## interface of KxNa1−xNbO3 (x = 0.5) with YxBi1−xScO3 (x = 0.5) on a (001) NdScO3 substrate
an ML model of a dielectric-dependent hybrid + SOC results
remark: this method failed a lab check
valence band offset (K0.5Na0.5NbO3 relative to Y0.5Bi0.5ScO3): -0.68 eV

## interface of β-(InxGa1−x)2O3 (x = 0.125) with β-AlGaO3 on a (−201) β-AlGaO3 substrate
an ML model of a dielectric-dependent hybrid + SOC results
remark: this method failed a lab check
valence band offset (β-In0.25Ga1.75O3 relative to β-AlGaO3): 0.41 eV

## interface of CaZrxSn1−xO3 (x = 0.25) with NaSbO3 on a (001) SrTiO3 substrate
an ML model of a dielectric-dependent hybrid + SOC results
remark: this method failed a lab check
valence band offset (CaZr0.25Sn0.75O3 relative to NaSbO3): 0.19 eV

## interface of β-(AlxGa1−x)2O3 (x = 0.125) with β-Al1.25In0.25Ga0.5O3 on a (001) β-Al1.25In0.5Ga0.25O3 substrate
an ML model of a dielectric-dependent hybrid + SOC results
remark: this method failed a lab check
valence band offset (β-Al0.25Ga1.75O3 relative to β-Al1.25In0.25Ga0.5O3): 0.24 eV

## interface of β-Ga2O3 with β-Al1.25In0.5Ga0.25O3 on a (010) β-Al1.25Ga0.75O3 substrate
an ML model of a dielectric-dependent hybrid + SOC results
remark: this method failed a lab check
valence band offset (β-Ga2O3 relative to β-Al1.25In0.5Ga0.25O3): 0.08 eV

## interface of NaxAg1−xTaO3 (x = 0.5) with KTaO3 on a (001) NdScO3 substrate
an ML model of a dielectric-dependent hybrid + SOC results
remark: this method failed a lab check
valence band offset (Na0.5Ag0.5TaO3 relative to KTaO3): 0.46 eV

## SrZrO3/SrSnO3 on Y0.5Bi0.5ScO3(001)
an ML model of a dielectric-dependent hybrid + SOC results
remark: this method failed a lab check
valence band offset (SrZrO3 relative to SrSnO3): 0.18 eV

## β-Al1.5In0.5O3/β-Al0.25In0.25Ga1.5O3 on β-Ga2O3(001)
an ML model of a dielectric-dependent hybrid + SOC results
remark: this method failed a lab check
valence band offset (β-Al1.5In0.5O3 relative to β-Al0.25In0.25Ga1.5O3): -0.29 eV

## interface of β-(AlxGa1−x)2O3 (x = 0.375) with β-AlInxGa1−xO3 (x = 0.5) on a (−201) β-Al0.25In0.5Ga1.25O3 substrate
an ML model of a dielectric-dependent hybrid + SOC results
remark: this method failed a lab check
valence band offset (β-Al0.75Ga1.25O3 relative to β-AlIn0.5Ga0.5O3): -0.13 eV

## interface of β-AlInxGa1−xO3 (x = 0.25) with β-Al1.25In0.25Ga0.5O3 on a (010) β-AlIn0.25Ga0.75O3 substrate
an ML model of a dielectric-dependent hybrid + SOC results
remark: this method failed a lab check
valence band offset (β-AlIn0.25Ga0.75O3 relative to β-Al1.25In0.25Ga0.5O3): 0.06 eV

## interface of β-Al0.75In0.5Ga0.75O3 with β-AlGaO3 on a (−201) β-Ga2O3 substrate
an ML model of a dielectric-dependent hybrid + SOC results
remark: this method failed a lab check
valence band offset (β-Al0.75In0.5Ga0.75O3 relative to β-AlGaO3): 0.49 eV

## interface of β-(AlxGa1−x)2O3 (x = 0.625) with β-(AlxGa1−x)2O3 (x = 0.375) on a (010) β-Al0.5In0.25Ga1.25O3 substrate
an ML model of a dielectric-dependent hybrid + SOC results
remark: this method failed a lab check
valence band offset (β-Al1.25Ga0.75O3 relative to β-Al0.75Ga1.25O3): -0.10 eV